Machine-learning estimates, not calculations

Crystal; Symmetry; Case; Functional; Result
ferroelectric orthorhombic HfO2; -; interstitial Cu next to interstitial Li; estimated HSE06; complex binding energy, Cu_i(-1) + Li_i(+1) → Cu_i–Li_i(0) 0.61 eV
InGaZnO4; P2/m; Cd_Ga substitution next to an O vacancy, an ordered alloy; estimated HSE06; pair binding energy (Cd_Ga(-1) + v_O(0) → Cd_Ga–v_O(-1)) 0.7 eV
hexagonal La2O3; P-3m1; complex of a Ge_La substitution and a Se_O substitution; surrogate HSE06; charge-conserving binding energy for Ge_La(+1) + Se_O(+6) → Ge_La–Se_O(+7) 0.71 eV
Si2N2O; Cmc21; N on O's site next to Na on Si's site; ML-HSE06; stabilization energy of the pair in N_O(-1) + Na_Si(-3) → N_O–Na_Si(-4) -2.04 eV